Approximate values from a learned model for known or invented materials.

[ML-r2SCAN+rVV10 with HSE06 band edges] Pd4S(100) on an Al5C3N(0001) substrate (remark: this method failed a lab check): electron barrier = 1.1 eV